Estimated by a model fitted to DFT

film of Tl(0001) on MoN(0001) | ML-predicted r2SCAN+rVV10 (remark: this method has passed no lab check, and failed one on pairs that react) | interfacial work of separation 1.34 J/m^2
KF(100) (Fm$\bar{3}$m) grown on MgSiAs$_2$(001) (I$\bar{4}$2d) | ML-predicted r2SCAN+rVV10 | interfacial work of separation 0.17 J/m^2
ThTe(110) (Pm$\bar{3}$m) grown on ScGe$_2$(021) (Cmcm) | ML-predicted r2SCAN+rVV10 | interfacial work of separation 2.04 J/m^2
film of Rh(111) on CaF$_2$(111) | ML-predicted r2SCAN+rVV10 (remark: this method failed a lab check: a work of adhesion's change between two substrates) | interfacial work of separation 0.56 J/m^2
Sb$_2$Se$_3$(100) (Pnma) grown on LiC(101) (Immm) | ML-predicted r2SCAN+rVV10 | interfacial work of separation 0.24 J/m^2
Pmn21 AgCd2GaS4(100) on I222 Ag2BaSnS4(001) | ML-predicted r2SCAN+rVV10 | interfacial work of separation 0.76 J/m^2
Au(111) (Fm$\bar{3}$m) grown on In(101) (I4/mmm) | ML-predicted r2SCAN+rVV10 | interfacial work of separation 1.73 J/m^2
TiAlN$_2$(001) (P4/mmm) [rock salt (100)] grown on YCo$_5$(10$\bar{1}$0) (P6/mmm) | ML-predicted r2SCAN+rVV10 | interfacial work of separation 3.38 J/m^2
V(110) (Im$\bar{3}$m) grown on Pd$_2$B(101) (Pnnm) | ML-predicted r2SCAN+rVV10 | interfacial work of separation 4.57 J/m^2
HoTl(111) (Pm$\bar{3}$m) grown on MgAg(111) (Pm$\bar{3}$m) | ML-predicted r2SCAN+rVV10 | interfacial work of separation 1.95 J/m^2
Cr$_3$Si(110) (Pm$\bar{3}$n) grown on PbTiO$_3$(100) (P4mm) | ML-predicted r2SCAN+rVV10 (remark: this method failed a lab check: work of separation) | interfacial work of separation 2.81 J/m^2
film of Rh(111) on W$_5$Si$_3$(101) | ML-predicted r2SCAN+rVV10 (remark: this method has passed no lab check, and failed one on pairs that react) | interfacial work of separation 5.35 J/m^2
Pnma ZrGe(010) on Pnnm Zr2Se(100) | ML-predicted r2SCAN+rVV10 | interfacial work of separation 1.79 J/m^2
ScAl$_3$(100) (Pm$\bar{3}$m) grown on IrGe$_4$(10$\bar{1}$0) (P3$_1$21) | ML-predicted r2SCAN+rVV10 | interfacial work of separation 2.28 J/m^2
LaTe(100) (Fm$\bar{3}$m) grown on HfRu(100) (Pm$\bar{3}$m) | ML-predicted r2SCAN+rVV10 | interfacial work of separation 2.88 J/m^2
Nb$_5$N$_6$(10$\bar{1}$2) (P6$_3$/mcm) grown on TiAl$_3$(101) (I4/mmm) | ML-predicted r2SCAN+rVV10 | interfacial work of separation 3.4 J/m^2
Pnma Pt2Ge3(100) on Fm-3m LaBi(100) | ML-predicted r2SCAN+rVV10 | interfacial work of separation 1.6 J/m^2
Sn(100) (I4$_1$/amd) grown on RbDyO$_2$(0001) (R$\bar{3}$m) | ML-predicted r2SCAN+rVV10 (remark: this method failed a lab check: work of separation) | interfacial work of separation 0.3 J/m^2
I4/mmm Pa(101) on I4/mmm ZrH2(112) | ML-predicted r2SCAN+rVV10 | interfacial work of separation 2.77 J/m^2
ThN(100) (Fm$\bar{3}$m) grown on Mo(110) (Im$\bar{3}$m) | ML-predicted r2SCAN+rVV10 | interfacial work of separation 2.8 J/m^2
ZnAs(010) (Pbca) grown on Ba$_3$As$_2$O$_8$(01$\bar{1}$2) (R$\bar{3}$m) | ML-predicted r2SCAN+rVV10 | interfacial work of separation 0.73 J/m^2
Pm-3n Nb3Pt(110) on F-43m InAs(110) | ML-predicted r2SCAN+rVV10 (remark: this method failed a lab check: work of separation) | interfacial work of separation 2.81 J/m^2
LaGa$_2$(0001) (P6/mmm) grown on SbI$_3$(0001) (R$\bar{3}$) | ML-predicted r2SCAN+rVV10 (remark: this method failed a lab check: work of separation) | interfacial work of separation 2.23 J/m^2
Bi(01$\bar{1}$2) (R$\bar{3}$m) grown on BaPd(010) (Cmcm) | ML-predicted r2SCAN+rVV10 | interfacial work of separation 1.22 J/m^2
SrRuO$_3$(010) (Pnma) grown on LaMg$_3$(110) (Fm$\bar{3}$m) | ML-predicted r2SCAN+rVV10 | interfacial work of separation 3.5 J/m^2
TiAl$_3$(001) (I4/mmm) grown on Cu$_3$NbS$_4$(100) (P$\bar{4}$3m) | ML-predicted r2SCAN+rVV10 (remark: this method failed a lab check: work of separation) | interfacial work of separation 1.82 J/m^2
PtTe(0001) (R$\bar{3}$m) grown on AuSn$_4$(001) (Ccce) | ML-predicted r2SCAN+rVV10 | interfacial work of separation 0.66 J/m^2
R-3m NaTmS2(10-14) on Pm-3m BaSnO3(110) | ML-predicted r2SCAN+rVV10 | interfacial work of separation 0.94 J/m^2
Cmcm YBO3(100) on P42/mnm MnO2(110) | ML-predicted r2SCAN+rVV10 | interfacial work of separation 1.31 J/m^2
Nb$_3$Te(100) (Pm$\bar{3}$n) grown on GaP(100) (F$\bar{4}$3m) | ML-predicted r2SCAN+rVV10 (remark: this method failed a lab check: work of separation) | interfacial work of separation 3.04 J/m^2
HfN(100) (Fm$\bar{3}$m) grown on Zr$_2$InN(0001) (P6$_3$/mmc) | ML-predicted r2SCAN+rVV10 | interfacial work of separation 2.45 J/m^2
Cu$_{15}$Si$_4$(110) (I$\bar{4}$3d) grown on BaPd(010) (Cmcm) | ML-predicted r2SCAN+rVV10 | interfacial work of separation 1.93 J/m^2